Estimates for ideal, clean interfaces

Within ML-predicted r2SCAN+rVV10, a Ti3AlN (111)/Ni3Sn4 (001) junction is found to have a work of separation per unit area of 3.07 J m-2.
Mg(0001) on CeO2(110) (fluorite structure) was studied in ML-predicted r2SCAN+rVV10 (remark: this method failed a lab check: a work of adhesion's change between two substrates), where its interface separation energy equals 1.85 J m-2.
an Ac (110)/MoSi2 (110) junction was studied in ML-predicted r2SCAN+rVV10, where its work of separation per unit area equals 2.25 J m-2.
a Ni3Se2 (10-11)/SrMg2As2 (10-11) junction was studied in ML-predicted r2SCAN+rVV10 (remark: this method failed a lab check: work of separation), where its work of separation per unit area equals 0.8 J m-2.
a Na (111)/Ti3InN (111) junction was studied in ML-predicted r2SCAN+rVV10, where its work of separation per unit area equals 1.16 J m-2.
Within ML-predicted r2SCAN+rVV10, Pm-3m CsPbCl3(110) on I-42d AgInS2(110) is found to have a work of separation per unit area of 0.38 J m-2.
Within ML-predicted r2SCAN+rVV10, a Bi2GeO5 (100)/CaZnF4 (001) junction is found to have a work of separation per unit area of 1.67 J m-2.
Within ML-predicted r2SCAN+rVV10, an Au (100)/CoAl (111) junction is found to have a work of separation per unit area of 3.28 J m-2.
Within ML-predicted r2SCAN+rVV10, the Ba (110)–WSi-terminated W5Si3 (110) interface (remark: this method has passed no lab check, and failed one on pairs that react) is found to have an interface separation energy of 2.08 J m-2.
P63mc MoN(10-11) on P63/mmc Cr2AlC(0001) was studied in ML-predicted r2SCAN+rVV10, where its work of separation per unit area equals 4.5 J m-2.
P-3m1 Ti2O(01-11) on I41md TaP(103) was studied in ML-predicted r2SCAN+rVV10, where its work of separation per unit area equals 3.11 J m-2.
the Pd (111)–B-terminated ZrB2 (0001) interface was studied in ML-predicted r2SCAN+rVV10 (remark: this method has passed no lab check, and failed one on pairs that react), where its interface separation energy equals 4.66 J m-2.